Calculated results with some random noise added

## AlN, diffusing Ru interstitials carrying total charge +1, wurtzite, unpaired electrons: 1
approximate HSE06 results
remark: r2SCAN's barrier changed by +0.38 eV from the smaller supercell to the larger, so it may not be converged in the cell's size; The lowest form's or the saddle's largest moves, in the smaller cell and then in HSE06, add up to over 0.8 Å, so HSE06's value is less sure
energy barrier for diffusion (excluding formation) (within the (0 0 1) plane): 1.45 eV

## polar orthorhombic HfO2, nearest-neighbour pair of the Si_Hf substitutional defect and the O monovacancy
approximate HSE06 results
fixed-charge binding energy (q = -3): 1.19 eV

## α-quartz SiO2, Ge in place of one Si atom next to an extra, interstitial O atom
approximate HSE06 results
E(0/-1) − E_VBM: 3.36 eV

## β-Ga2O3, complex of aluminum substituting for gallium and nitrogen at an oxygen site
approximate HSE06 results
pair binding energy (Al_Ga(0) + N_O(+1) → Al_Ga–N_O(+1)): 0.02 eV

## silicon, Pt on Si's site next to Sb on Si's site
approximate HSE06 results
fixed-charge binding energy (q = +1): 0.37 eV

## Hf0.5Zr0.5O2 in hafnia's polar orthorhombic form, with Hf and Zr in alternate (001) planes, complex of the Y-on-Zr substitution and substitutional Mg on the Hf site at nearest-neighbour separation
approximate HSE06 results
remark: the host may rearrange around Mg_Hf–Y_Zr(+1); the host may rearrange around Mg_Hf–Y_Zr(0)
thermodynamic +1/0 level above the valence band: 1.05 eV

## ZnSe, diffusing Ar interstitials carrying total charge 0, zinc-blende
approximate r2SCAN results
migration barrier (in all three dimensions): 0.74 eV

## zinc-blende AlAs (F-43m), nearest-neighbour configuration of an empty Al lattice site and the As vacancy
approximate HSE06 results
remark: v_Al can rearrange into a lower defect
charge-conserving binding energy for v_Al(-3) + v_As(+1) → v_Al–v_As(-2): 2.42 eV

## α-Al2O3, one Ge atom in place of a host Al atom paired with a single Y atom replacing Al at nearest-neighbour distance
approximate HSE06 results
remark: Ge_Al–Y_Al(-3) may not be converged; some electrons of Ge_Al–Y_Al(-3) may be the host's own
ε(-1/-3) above the valence band maximum: 7.72 eV

## orthorhombic Si2N2O, vacancy of O next to a vacancy of Si
approximate HSE06 results
position of the -1/-2 level above the VBM: 2.74 eV

## In2O3, substitutional Hf on the In sublattice diffusing with a In vacancy [-2], bixbyite
approximate r2SCAN results
migration energy (in all three dimensions): 2.48 eV

## 4H-SiC, Cl on C's site next to Si on C's site
approximate HSE06 results
reaction energy gain for Cl_C(+3) + Si_C(0) → Cl_C–Si_C(+3): -0.56 eV

## HfSiO4 (I41/amd), Al on Si's site next to a vacancy of O
approximate HSE06 results
thermodynamic +2/+1 level above the valence band: 0.35 eV

## wurtzite GaN (P63mc), one In atom in place of a host Ga atom with a single C atom replacing Ga as its nearest neighbour
approximate HSE06 results
binding energy (positive if they attract) (C_Ga(+1) + In_Ga(0) → C_Ga–In_Ga(+1)): 0.18 eV

## C-type Y2O3, complex of an Al atom occupying an Y site and a Ca atom occupying an Y site
approximate HSE06 results
location of ε(0/-1) above the valence band edge: 1 eV

## InGaZnO4 (P2/m), first-neighbour pair formed by interstitial H and the W_In substitutional defect, an ordered alloy
approximate HSE06 results
+3/+2 level relative to the VBM: 2.5 eV

## bulk 2H-MoS2, F on S's site next to interstitial H
approximate HSE06 results
pair binding energy (F_S(+1) + H_i(+1) → F_S–H_i(+2)): 0.22 eV

## rhombohedral LaAlO3 (R-3c), O vacancy directly beside F on the O sublattice
approximate HSE06 results
binding energy at E_F = the conduction band's bottom: 0.01 eV

## zinc-blende ZnTe, complex of a vacancy left by a missing Zn atom and substitutional Al on the Zn site at nearest-neighbour separation
approximate HSE06 results
binding energy with the Fermi level at the valence band's top: 0.59 eV

## hexagonal La2O3, H_i defect adjacent to Sr on the La sublattice
approximate HSE06 results
charge-neutral pair binding energy: 4.61 eV

## zinc-blende ZnS, H_i interstitial beside an Ag atom occupying a Zn site
approximate HSE06 results
fixed-charge binding energy for Ag_Zn(-1) + H_i(+1) → Ag_Zn–H_i(0): 0.68 eV

## SiGe, ordered as zinc blende (the real alloy is random), nearest-neighbour configuration of the O interstitial and the P-on-Ge substitution
approximate HSE06 results
binding energy, neutral complex from neutral partners: -0.19 eV

## alpha-quartz GeO2, Si substituting for Ge adjacent to a single Y atom replacing Ge
approximate HSE06 results
remark: Si_Ge–Y_Ge can rearrange into a lower defect; Y_Ge can rearrange into a lower defect
binding energy, neutral complex from neutral partners: -0.11 eV

## cubic diamond (C), B_C substitutional defect and a single Be atom replacing C side by side
approximate HSE06 results
binding energy evaluated at the valence band's top: 1.59 eV